Surrogate-model predictions

Compound & Symmetry & System & Functional & Result \\
\hline
β-Si₃N₄ & P6₃/m & silicon-on-nitrogen antisite defect neighboring a manganese interstitial defect (Si_{N}–Mnᵢ) & surrogate hybrid DFT (HSE06) & binding energy (positive if they attract) (Si_N(+1) + Mn_i(+2) → Si_N–Mn_i(+3)) 0.01 eV \\
2H-WSe2 & P63/mmc & As on W's site next to Lu on W's site & ML-hybrid DFT (HSE06) & binding energy (positive if they attract) (As_W(-1) + Lu_W(-2) → As_W–Lu_W(-3)) -0.55 eV \\
alpha-Al₂O₃ & - & calcium replacing aluminum neighboring tin replacing aluminum (Ca_{Al}–Sn_{Al}) & ML-predicted hybrid DFT (HSE06) & binding energy (positive if they attract) (Ca_Al(-1) + Sn_Al(+1) → Ca_Al–Sn_Al(0)) 0.62 eV \\
h-BN & P6₃/mmc & boron-on-nitrogen antisite defect neighboring rhenium replacing boron (B_{N}–Re_{B}) & surrogate hybrid DFT (HSE06) & binding energy (positive if they attract) (B_N(-1) + Re_B(0) → B_N–Re_B(-1)) 3.29 eV \\
monoclinic ZrO₂ & - & carbon replacing oxygen neighboring molybdenum replacing zirconium (C_{O}–Mo_{Zr}) & ML-predicted hybrid DFT (HSE06) & binding energy (positive if they attract) (C_O(-2) + Mo_Zr(0) → C_O–Mo_Zr(-2)) 0.54 eV \\
α-quartz SiO₂ & P3₂21 & tin replacing silicon neighboring yttrium replacing silicon (Sn_{Si}–Y_{Si}) & ML-hybrid DFT (HSE06) & binding energy (positive if they attract) (between neutral defects) 0.27 eV \\
Si & - & nickel interstitial defect neighboring a vanadium interstitial defect & ML-estimated hybrid DFT (HSE06) & binding energy (positive if they attract) (Ni_i(0) + vanadium_i(+1) → Ni_i–vanadium_i(+1)) 0.33 eV \\
C & Fd-3m & As on C's site next to interstitial vanadium (V, which isn't a vacancy) & surrogate hybrid DFT (HSE06) & binding energy (positive if they attract) (between neutral defects) 3.29 eV \\
monoclinic HfO₂ & - & tungsten replacing hafnium neighboring a hafnium self-interstitial (W_{Hf}–Hfᵢ) & surrogate hybrid DFT (HSE06) & binding energy (positive if they attract) (W_Hf(+1) + Hf_i(+3) → W_Hf–Hf_i(+4)) 0.55 eV \\
GaAs & - & cadmium replacing gallium neighboring copper replacing gallium (Cd_{Ga}–Cu_{Ga}) & ML-predicted hybrid DFT (HSE06) & binding energy (positive if they attract) (Cd_Ga(-1) + Cu_Ga(0) + h⁺ → Cd_Ga–Cu_Ga(0)) 0.19 eV \\
rutile SnO₂ & - & barium replacing tin neighboring chlorine replacing oxygen (Ba_{Sn}–Cl_{O}) & surrogate hybrid DFT (HSE06) & binding energy (positive if they attract) (Ba_Sn(+2) + Cl_O(+1) → Ba_Sn–Cl_O(+3)) 0.92 eV \\
β-Ga₂O₃ & - & fluorine replacing oxygen neighboring a chromium interstitial defect (F_{O}–Crᵢ) & surrogate hybrid DFT (HSE06) & binding energy (positive if they attract) (F_O(+1) + Cr_i(+2) → F_O–Cr_i(+3)) -0.78 eV \\